Neural-network predictions for real and hypothetical materials (not simulated directly).

AlxGa1−xAs (x = 0.375)/InxAl1−xP (x = 0.125) heterojunction, (001) orientation, at the in-plane lattice constant of In0.4375Al0.5625P
functional: ML-HSE06 + spin-orbit coupling
estimated second layer's gap: 2.0 eV

tetragonal Ca2Au5Sn [I4mm]
functional: ML-r2SCAN
Debye temperature: 144 K

tetragonal Na4HfTe4 [I-42m]
functional: ML-r2SCAN+rVV10 and r2SCAN
largest shear thickness coupling k2: 3 %

YMoAlC [Pnma]
functional: ML-r2SCAN
Poisson ratio: 0.25

hexagonal Zr4Al2CdSn [P63/mmc]
functional: ML-r2SCAN
Poisson ratio: 0.28

tetragonal In2Te [I4/mmm]
functional: ML-r2SCAN
elastic constant (C33): 60 GPa

tetragonal Cu2GaAlS4 [I-42m], substitutional Si impurity at the Al site (Si_Al), in the growth environment that most promotes this defect
functional: ML-r2SCAN+rVV10 with HSE06 band edges
remark: further charges may be stable
formation energy with Fermi level at valence band top (charge -1): 3.6 eV

monoclinic NaPaV2O8 [C2]
functional: ML-r2SCAN
estimated least direct gap: 3.2 eV